| compound | symmetry | case | method | remark | result |
|---|---|---|---|---|---|
| Zn0.4375Cd0.5625Se/AlAs0.25P0.3125Sb0.4375 on In0.75Al0.25As(001) | - | - | ML-HSE06 with spin–orbit coupling | this method failed a lab check | valence-band edge of Zn0.4375Cd0.5625Se above that of AlAs0.25P0.3125Sb0.4375 -0.9 eV |
| Ac4Gd2MoO12 | R-3 | C-for-O substitution (CO), at the allowed chemical potentials that minimize its formation energy | ML-r2SCAN with HSE06 band edges | further charges may be stable | E_form (EF at midgap) 2.6 eV |